ML estimates for materials that may not exist (not first-principles results):

With ML-r2SCAN, we obtain for Li2FrIn4Rh5F30 [P-3] a cohesive energy of 3.99 eV/atom.

With ML-r2SCAN, we obtain for Pd2AgSb [Fm-3m] a cohesive energy of 3.69 eV/atom.

Calculations on Rb2SrTa2O7 [I4/mmm] with ML-r2SCAN yield a cohesive energy of 6.25 eV/atom.

Calculations on Sr5Ca5Co4Ru4 [C2/m] with ML-r2SCAN yield a cohesive energy of 3.44 eV/atom.

With ML-r2SCAN, we obtain for Mg4Al15Si13N35 [C2] a cohesive energy of 5.75 eV/atom.

Calculations on Ti28Hg12Si2C21 [P-1] with ML-r2SCAN yield a cohesive energy of 5.62 eV/atom.

Calculations on Ni4BiSb3 [Pm-3m] with ML-r2SCAN yield a cohesive energy of 3.61 eV/atom.

With ML-r2SCAN, we obtain for PtTi2O6 [Pmmn] a cohesive energy of 5.95 eV/atom.

With ML-r2SCAN, we obtain for Zr3Ti4Cu2O9 [P-62m] a cohesive energy of 6.53 eV/atom.

With ML-r2SCAN, we obtain for Hf3Mn2Ag [P4/mmm] a cohesive energy of 4.70 eV/atom.

With ML-r2SCAN+rVV10, we obtain for SrPb3S4 [R3] a cohesive energy of 3.96 eV/atom.

With ML-r2SCAN, we obtain for TiV2Sn [P42/mmc] a cohesive energy of 4.50 eV/atom.

Calculations on TiYSi [P-6m2] with ML-r2SCAN yield a cohesive energy of 5.08 eV/atom.

Calculations on Pt5Au3 [Cmmm] with ML-r2SCAN yield a cohesive energy of 4.77 eV/atom.

Calculations on Ac4Be3O9 [I213] with ML-r2SCAN yield a cohesive energy of 6.52 eV/atom.

With ML-r2SCAN, we obtain for Sn6Al2Sb [Immm] a cohesive energy of 3.14 eV/atom.

Calculations on LaBaCu2Zn2 [P-3m1] with ML-r2SCAN yield a cohesive energy of 2.95 eV/atom.

Calculations on Ba3IrO5 [Immm] with ML-r2SCAN yield a cohesive energy of 5.35 eV/atom.

With ML-r2SCAN, we obtain for Mg14Co23Pd23Au8 [Cmmm] a cohesive energy of 3.97 eV/atom.

With ML-r2SCAN, we obtain for TaCu2Ir [Fm-3m] a cohesive energy of 5.88 eV/atom.

Calculations on HgPd3P2 [Imma] with ML-r2SCAN yield a cohesive energy of 3.54 eV/atom.

Calculations on Cs3V3ZnAg2Se9 [Pccm] with ML-r2SCAN yield a cohesive energy of 3.52 eV/atom.

Calculations on Li3In3HfS8 [R-3m] with ML-r2SCAN yield a cohesive energy of 4.00 eV/atom.

With ML-r2SCAN+rVV10, we obtain for GdSeI [Pmmn] a cohesive energy of 4.73 eV/atom.

With ML-r2SCAN, we obtain for BaCu4F12 [Im-3m] a cohesive energy of 3.84 eV/atom.

Calculations on Co3Cu2Ge5Ru2 [P-3] with ML-r2SCAN yield a cohesive energy of 4.55 eV/atom.

With ML-r2SCAN+rVV10, we obtain for NiGeF6 [C2/c] a cohesive energy of 4.28 eV/atom.

With ML-r2SCAN+rVV10, we obtain for SnSr6Te8 [P-3m1] a cohesive energy of 3.98 eV/atom.

Calculations on TbTaO3 [P21] with ML-r2SCAN yield a cohesive energy of 7.43 eV/atom.

Calculations on Ni3Pt2Pd2 [C2/m] with ML-r2SCAN yield a cohesive energy of 4.83 eV/atom.

With ML-r2SCAN, we obtain for W3Se2S14 [P1] a cohesive energy of 4.13 eV/atom.

Calculations on LaB [R-3m] with ML-r2SCAN+rVV10 yield a cohesive energy of 5.66 eV/atom.